ML-r²SCAN+rVV10 with HSE06 band edges predicts that I-42d ZnGeP2(100) on F-43m AlP(110) has a barrier height for holes going from ZnGeP$_2$ to AlP of 0.85 eV.
ML-r²SCAN gives the monoclinic GeWO$_4$ (10$\bar{1}$) surface in P2/c an ionisation energy of 6.34 eV.
an ML model of a dielectric-dependent hybrid + SOC gives the junction between Sr$_{0.5}$Ca$_{0.5}$SnO$_3$ and BaHf$_{0.25}$Ti$_{0.75}$O$_3$ on LaAl$_{0.25}$Sc$_{0.75}$O$_3$(001) (remark: this method failed a lab check) a barrier height for holes going from Sr$_{0.5}$Ca$_{0.5}$SnO$_3$ to BaHf$_{0.25}$Ti$_{0.75}$O$_3$ of -0.75 eV.
ML-r²SCAN gives tetragonal Zr$_{12}$ZnAl$_3$ in P4/mmm an average linear thermal expansion coefficient at 300 K of 8.1 ×10⁻⁶ K⁻¹.
ML-r²SCAN gives Mn2ScO3 in Immm a shear modulus of 67 GPa.
ML-r²SCAN+rVV10 gives amorphous Hf90Al6Ta4 oxide (remark: a learned potential made the glass) an energy of formation of -3.68 eV per atom.
ML-HSE predicts that ZrNiP in Pnma has a predicted energy band gap of 0.00 eV.
ML-r²SCAN predicts that orthorhombic Rb$_3$As$_9$P$_2$ in Pbcn has an electronic part of the relative permittivity at the r²SCAN level of 5.32.
an ML model of a learned potential gives amorphous Sb26Ge7As3Se64 a density ρ of 4.83 g/cm^3.
ML-r²SCAN+rVV10 gives RuOI$_2$ (2L) (remark: this method failed a lab check) an interfacial work of separation of 0.290 J m-2.
ML-r²SCAN+rVV10 gives monoclinic C$_8$H$_{11}$VO$_7$ in C2 a m$_h$* of 9.1 m_0.
ML-r²SCAN+rVV10 with HSE06 band edges gives Li at the Zn position ($\mathrm{Li_{Zn}}$) in tetragonal AgCuZnSiTe$_4$ in I$\bar{4}$ (remark: further charges may be stable) an ε(0/-) − E$_v$ of 0.04 eV.
ML-r²SCAN+rVV10 predicts that a monoclinic AlNbO$_4$(001)/cubic AlAs(110) junction (remark: this method failed a lab check) has a separation work of 0.63 J m-2.
ML-r²SCAN predicts that the (110) surface of Co3FeGe2 in Ibam has an adsorption energy E$_{ads}$ of C at the r2SCAN level of 2.24 eV.
ML-DD-RSH-CAM gives Fe at the Ca position ($\mathrm{Fe_{Ca}}$) in monoclinic Ba$_3$Ca$_2$Si$_2$N$_6$ in C2/c (remark: further charges may be stable) an ε(0/-) − E$_v$ of 2.86 eV.
ML-r²SCAN+rVV10 gives Al$_{27.3}$Y$_{5.3}$Nb$_{5.3}$O$_{62.1}$ glass (remark: a learned potential made the glass) a Young's modulus of elasticity of 137 GPa.
ML-r²SCAN gives tetragonal TaNi$_{12}$CuRh$_2$ in I4/mmm a bulk modulus of 220 GPa.
ML-r²SCAN+U predicts that rhombohedral La$_2$CoGeO$_6$ in R$\bar{3}$ has an effective mass of electrons of 6.9 m_0.
ML-r²SCAN gives Co2ScTe4 in Fd-3m a bulk resistivity at room temperature of 102 uOhm cm.
ML-HSE06 + SOC predicts that the junction between AlGaN (Al content 68.75%) and InAlN (In content 18.75%) on Al$_{0.375}$Ga$_{0.625}$N(10$\bar{1}$0) (remark: this method failed a lab check) has a barrier height for electrons going from Al$_{0.6875}$Ga$_{0.3125}$N to In$_{0.1875}$Al$_{0.8125}$N of -0.55 eV.
ML-r²SCAN gives the (001) surface of NaCd4(BO3)3 in P2/c (from the bulk band edges) an ionisation energy of 5.63 eV.
ML-r²SCAN+rVV10 with HSE06 band edges predicts that cubic ScPt(110) on a monoclinic SrSiO$_3$(11$\bar{1}$) substrate (remark: this method failed a lab check) has a Schottky barrier height for electrons of 1.39 eV.
ML-DD-r²SCANH with spin-orbit coupling predicts that Cu2ZnSiTe2S2 in C2 has a predicted energy band gap of 1.71 eV.
ML-r²SCAN gives CoSi$_2$ on a N-terminated diamond(110) substrate a specific interface energy γ$_i$ of 5.07 J m-2.
ML-r²SCAN predicts that orthorhombic Ca$_6$Zr$_3$B$_4$N$_{12}$ in Pmn2$_1$ has an average linear thermal expansion coefficient at 300 K of 7.7 ×10⁻⁶ K⁻¹.
ML-r²SCAN+rVV10 gives GeTeSe glass (atomic ratio Ge:Te:Se = 58:33:9) (remark: a learned potential made the glass) a density ρ of 5.36 g/cm^3.
ML-r²SCAN predicts that the interface between crystalline TiN and a-HfO$_2$ (remark: a learned potential made the glass) has a work of separation with slabs frozen at the interface geometry of 1.80 J m-2.
ML-r²SCAN+rVV10 predicts that NiO glass (atomic ratio Ni:O = 51:49, ρ = 2.738 g/cm³) (remark: a learned potential made the glass) has an energy of formation of -0.82 eV per atom.
ML-r²SCAN+rVV10 predicts that La$_{17.4}$Ti$_{15.6}$Zr$_{3.3}$O$_{63.8}$ glass (remark: a learned potential made the glass) has a density ρ of 5.33 g/cm^3.
ML-HSE gives orthorhombic NaGaSeS in I2$_1$2$_1$2$_1$ a high-frequency dielectric constant ε$_∞$ of 4.56.
ML-r²SCAN+rVV10 gives amorphous Al62Si20W18 oxide (remark: a learned potential made the glass) an energy of formation of -2.90 eV per atom.
ML-r²SCAN+rVV10 with HSE06 band edges predicts that fcc Ni(110) on a monoclinic Zn$_3$Mo$_2$O$_9$(001) substrate (remark: this method failed a lab check) has a Schottky barrier height for electrons of 1.49 eV.